Neural-network predictions for materials that may not exist (not first-principles results).

crystal, space group, case, theory, work function [eV]
SrPtGe, P213, (210) surface, ML-r2SCAN+rVV10, 3.58